Properties predicted by machine learning for known or invented materials (not calculations).

V on amorphous SiO2
functional: ML-r²SCAN
remark: a learned potential made the glass
unrelaxed W_ad: 2.70 J/m²